Surrogate-model predictions

ML-predicted r2SCAN+rVV10 run on I-42d CuInSe2 (101)/R-3m SrCN2 (11-20) junction finished: work per unit area to separate the interface into two free surfaces = 1.1 J m-2
ML-predicted r2SCAN+rVV10 run on P63/mmc MnAs (10-10)/P63/mmc Ti3Al (10-10) junction finished: work per unit area to separate the interface into two free surfaces = 3 J m-2